ML estimates for known or invented materials (not calculations):

With ML-r2SCAN, of the electrons alone, at long wavelengths, we obtain for SrTiGeO5 (Pnma) a refr. index of 2.01.
Calculations on InCrO₄F (C2/m) with ML-DFT-HSE06 yield a refr. index of 1.75.
Calculations on CsNaHgSe₂ (Cmme) with ML-r2SCAN and r2SCAN+rVV10 yield a refr. index of 2.08.
With ML-DFT-r2SCAN, we obtain for La4Ga2O9 (P21/c) a refr. index of 1.95.
Calculations on SmLiO2 (R-3m) with ML-r2SCANh, of the electrons alone, at long wavelengths yield a refr. index of 1.89.
With ML-r2SCAN+rVV10 and HSE06, we obtain for C₁₇H₁₇FO₂ (P1̄) a refr. index of 1.656.
Calculations on BiMg₂O₂(VO₄) (Pnma) with ML-DFT-r2SCAN yield a refr. index of 1.94.
With ML-DFT-HSE06, we obtain for CsY3Zr3Cu2S12 (P21) a refr. index of 2.37.
Calculations on NiAlS₂ (I2₁2₁2₁) with ML-DFT-r2SCAN yield a refr. index of 3.08.
With ML-DFT-r2SCAN, we obtain for Ba₃TbRhO₆ (R3̄c) a refr. index of 2.17.
With ML-DFT-HSE06, we obtain for NdVO₃ (P1̄) a refr. index of 2.21.
Calculations on Sr2MgSb2 (Cmc21) with ML-DFT-HSE06 yield a refr. index of 2.88.
With ML-DFT-HSE06, we obtain for Ba2Sc2O5 (P2/m) a refr. index of 1.93.
Calculations on Ba3Sb2Se7 (C2/c) with ML-DFT-HSE06 yield a refr. index of 2.56.
Calculations on SrAu₂(SO₄)₄ (C2/m) with ML-DFT-HSE06 yield a refr. index of 1.69.
Calculations on Co3(Sb4O4)2(OH)2 (C2/m) with ML-DFT-HSE06 yield a refr. index of 2.24.